Estimates, from a fitted model

Columns: ML-estimated band gap [eV]; ML-estimated Debye θ [K]; ML-estimated volume per atom [Å³ per atom]
MnBa2Ge2S6O 3.15 244 25.2
CuSb5Te8 0.39 164 30.7
AgGaBr4O12 3.18 239 15.31
Lu0.25Tb0.75VO4 (I41/amd) 3.57 413 13.44
CuIn0.37Al0.63Se2 1.81 251 22.6
Ba4FeSbO8 2.01 345 15.89
BaGd0.3Ho1.7O4 (No. 62) 5.03 365 15.73
LiEr6HS10 2.57 279 20.2
Ir2Se3 0.88 281 18.23
HfSr3Se7 1.58 212 27.1
Ti3Nd2CaO10 3.35 535 12.14
Na0.75K0.25BrO3 5.61 288 15.72
NbLiS2O7 3.68 358 13.13
RbAl0.19W1.81O6 (Fd-3m) 3.34 313 14.72
RhRb2C2 2.14 201 26.0
Rb0.03K0.97GeTaS5 1.87 222 24.5
Al0.85In0.15As0.4Sb0.6 1.51 297 27.0
Pd2SbN3 0.92 342 13.07
CuGdSeO 2.56 266 16.81
Ce2TiSiO4 0.64 411 14.42
Ga0.97Sb1.03Te0.15 0.68 254 29.2
Rb3Ge(OH)S3·H2O 3.80 200 21.1
YbNi0.4Cu0.6O3 1.38 395 10.96
Hf0.9Sn0.1O2 5.61 468 11.59
As3CBr13N2 2.89 119 30.9
Ba1.53Sr0.47IrO4 0.25 325 15.29
Al0.47Co0.53O2 1.43 565 10.52
TlAl0.95Ga0.05Se2 (No. 122) 2.00 173 26.5
BaCu2Sn0.06Ge0.94S4 (No. 152) 2.46 302 21.8
BiBa2AsSe5 1.20 190 30.2
Y2Te3O12 3.47 441 12.67
NaErTe2O6 3.83 279 15.50